Estimates, from a fitted model

Each compound, then its ML-estimated transverse sound velocity [km/s]
beryllium selenate (BeSeO4): 2.96
Ca3In2Sn3O12 (space group Ia-3d): 3.38
SrCdSi2Sb4: 1.93
SrCo1.588Ni0.1812Pt0.1208As2: 2.37
B2 Ca3 N3 Zr2: 4.55
In2Te2.1Se0.9: 1.51
As5 Dy2 Yb3: 2.29
Ba3 Mg3 O24 Si6 W2: 3.20